## fcc aluminum, dilute La dopant
ML-DFT-r2SCAN results
heat of solution from its element: 0.45 eV

## body-centered cubic niobium, dilute Co dopant
ML-DFT-r2SCAN results
heat of solution from its element: 0.27 eV

## platinum (Pt) [No. 225], dilute Al dopant
ML-DFT-r2SCAN results
heat of solution from its element: -2.96 eV

## rhenium (Re) [No. 194], dilute Sb dopant
ML-DFT-r2SCAN results
heat of solution from its element: 1.67 eV

## rhodium (Rh) [No. 217], dilute Zr dopant
ML-DFT-r2SCAN results
heat of solution from its element: -2.49 eV

## Pd [Fm-3m], dilute Si solute
ML-DFT-r2SCAN results
heat of solution from its element: -1.83 eV

## carbon (C) [No. 194], dilute Rh dopant
ML-r2SCAN+rVV10 results
heat of solution from its element: 5.53 eV

## Bi [C2/m], dilute Ti solute
ML-r2SCAN+rVV10 results
heat of solution from its element: 0.83 eV

## Ti [P63/mmc], dilute Zn solute
ML-DFT-r2SCAN results
heat of solution from its element: -0.25 eV

## nickel (Ni) [No. 225], dilute Al dopant
ML-DFT-r2SCAN results
heat of solution from its element: -1.50 eV

## Y [Im-3m], dilute Si solute
ML-DFT-r2SCAN results
heat of solution from its element: -1.03 eV

## manganese (Mn) [No. 213], dilute S dopant
ML-DFT-r2SCAN results
heat of solution from its element: -0.50 eV

## ω-hafnium, dilute Mn dopant
ML-DFT-r2SCAN results
heat of solution from its element: 0.48 eV

## gold (Au) [No. 191], dilute Sr dopant
ML-DFT-r2SCAN results
heat of solution from its element: -1.53 eV

## fcc copper, dilute Al dopant
ML-DFT-r2SCAN results
heat of solution from its element: -0.76 eV

## antimony (Sb) [No. 166], dilute Zr dopant
ML-r2SCAN+rVV10 results
heat of solution from its element: 0.27 eV

## mercury (Hg) [No. 166], dilute Y dopant
ML-r2SCAN+rVV10 results
heat of solution from its element: -1.52 eV

## bcc tungsten, dilute Co dopant
ML-DFT-r2SCAN results
heat of solution from its element: 1.19 eV

## P [Cmce], dilute Bi solute
ML-r2SCAN+rVV10 results
heat of solution from its element: 1.42 eV

## ruthenium (Ru) [No. 194], dilute Si dopant
ML-DFT-r2SCAN results
heat of solution from its element: -0.48 eV